Within ML-r²SCAN, the a-SiO2/a-HfO2 heterostructure with a ternary oxide interlayer of 50 cation% Po and 50 cation% Y (remark: a learned potential made the glass; this method failed a lab check; the HfO2 is largely crystalline) is found to have a threshold shift of -0.74 V. the a-SiO2/samarium oxide/a-HfO2 heterostructure was studied in ML-r²SCAN (remark: a learned potential made the glass; this method failed a lab check; the HfO2 is largely crystalline), where its threshold shift equals -0.49 V. Within ML-r²SCAN, the a-SiO2/a-HfO2 heterostructure with a ternary oxide interlayer of 75 cation% Al and 25 cation% Lu (remark: a learned potential made the glass; this method failed a lab check; the HfO2 is largely crystalline) is found to have a threshold shift of 0.03 V. amorphous SiO2/HfO2 with an oxide layer of 75% Pm and 25% Rb was studied in ML-r²SCAN (remark: a learned potential made the glass; this method failed a lab check; the HfO2 is largely crystalline), where its threshold shift equals -0.93 V. the a-SiO2/a-HfO2 heterostructure with a ternary oxide interlayer of 75 cation% Pr and 25 cation% Ti was studied in ML-r²SCAN (remark: a learned potential made the glass; this method failed a lab check; the HfO2 is largely crystalline), where its threshold shift equals -0.46 V. Within ML-r²SCAN, the a-SiO2/a-HfO2 heterostructure with a ternary oxide interlayer of 75 cation% Te and 25 cation% Tc (remark: a learned potential made the glass; this method failed a lab check; the HfO2 is largely crystalline) is found to have a threshold shift of -0.67 V. Within ML-r²SCAN, the a-SiO2/a-HfO2 heterostructure with a ternary oxide interlayer of 50 cation% La and 50 cation% Sm (remark: a learned potential made the glass; this method failed a lab check; the HfO2 is largely crystalline) is found to have a threshold shift of -0.58 V. Within ML-r²SCAN, amorphous SiO2/HfO2 with an oxide layer of 75% Ho and 25% V (remark: a learned potential made the glass; this method failed a lab check; the HfO2 is largely crystalline) is found to have a threshold shift of -0.26 V. the a-SiO2/a-HfO2 heterostructure with a ternary oxide interlayer of 75 cation% B and 25 cation% Gd was studied in ML-r²SCAN (remark: a learned potential made the glass; this method failed a lab check; the HfO2 is largely crystalline), where its threshold shift equals -0.26 V. Within ML-r²SCAN, the a-SiO2/a-HfO2 heterostructure with a ternary oxide interlayer of 75 cation% Lu and 25 cation% Sn (remark: a learned potential made the glass; this method failed a lab check; the HfO2 is largely crystalline) is found to have a threshold shift of -0.20 V. Within ML-r²SCAN, amorphous SiO2/HfO2 with an oxide layer of 75% Ga and 25% Pb (remark: a learned potential made the glass; this method failed a lab check; the HfO2 is largely crystalline) is found to have a threshold shift of -0.27 V. the a-SiO2/a-HfO2 heterostructure with a ternary oxide interlayer of 75 cation% Ca and 25 cation% Tb was studied in ML-r²SCAN (remark: a learned potential made the glass; this method failed a lab check; the HfO2 is largely crystalline), where its threshold shift equals -0.77 V. Within ML-r²SCAN, the a-SiO2/a-HfO2 heterostructure with a ternary oxide interlayer of 75 cation% Cs and 25 cation% Ho (remark: a learned potential made the glass; this method failed a lab check; the HfO2 is largely crystalline) is found to have a threshold shift of -1.75 V. Within ML-r²SCAN, the a-SiO2/a-HfO2 heterostructure with a ternary oxide interlayer of 50 cation% Ce and 50 cation% Sr (remark: a learned potential made the glass; this method failed a lab check; the HfO2 is largely crystalline) is found to have a threshold shift of -0.73 V. the a-SiO2/a-HfO2 heterostructure with a ternary oxide interlayer of 75 cation% Sn and 25 cation% Eu was studied in ML-r²SCAN (remark: a learned potential made the glass; this method failed a lab check; the HfO2 is largely crystalline), where its threshold shift equals -0.12 V. Within ML-r²SCAN, the a-SiO2/a-HfO2 heterostructure with a ternary oxide interlayer of 50 cation% Tb and 50 cation% Tm (remark: a learned potential made the glass; this method failed a lab check; the HfO2 is largely crystalline) is found to have a threshold shift of -0.33 V. Within ML-r²SCAN, amorphous SiO2/HfO2 with an oxide layer of 50% Mo and 50% Mg (remark: a learned potential made the glass; this method failed a lab check; the HfO2 is largely crystalline) is found to have a threshold shift of -0.24 V. the a-SiO2/a-HfO2 heterostructure with a ternary oxide interlayer of 75 cation% Ho and 25 cation% Lu was studied in ML-r²SCAN (remark: a learned potential made the glass; this method failed a lab check; the HfO2 is largely crystalline), where its threshold shift equals -0.31 V. Within ML-r²SCAN, the a-SiO2/a-HfO2 heterostructure with a ternary oxide interlayer of 50 cation% Tm and 50 cation% Y (remark: a learned potential made the glass; this method failed a lab check; the HfO2 is largely crystalline) is found to have a threshold shift of -0.32 V. the a-SiO2/a-HfO2 heterostructure with a ternary oxide interlayer of 75 cation% Ca and 25 cation% C was studied in ML-r²SCAN (remark: a learned potential made the glass; this method failed a lab check; the HfO2 is largely crystalline), where its threshold shift equals -0.81 V. amorphous SiO2/HfO2 with a dipole layer of Be oxide (10.9×10¹⁴ cations/cm²) was studied in ML-r²SCAN (remark: a learned potential made the glass; this method failed a lab check; the HfO2 is largely crystalline), where its threshold shift equals 0.05 V. the a-SiO2/a-HfO2 heterostructure with a ternary oxide interlayer of 75 cation% Zr and 25 cation% Sc was studied in ML-r²SCAN (remark: a learned potential made the glass; this method failed a lab check; the HfO2 is largely crystalline), where its threshold shift equals -0.09 V. Within ML-r²SCAN, the a-SiO2/a-HfO2 heterostructure with a ternary oxide interlayer of 75 cation% Sr and 25 cation% Sn (remark: a learned potential made the glass; this method failed a lab check; the HfO2 is largely crystalline) is found to have a threshold shift of -0.91 V. amorphous SiO2/HfO2 with an oxide layer of 75% Be and 25% Lu was studied in ML-r²SCAN (remark: a learned potential made the glass; this method failed a lab check; the HfO2 is largely crystalline), where its threshold shift equals -0.03 V.